Predictions of a model fitted to DFT for real and hypothetical materials (not simulated directly):

rhombohedral Zr15WO6N18 (R3), neutral nitrogen vacancy, N-rich chemical potentials by ML-r2SCAN meta-GGA → formation energy E_f 2.1 eV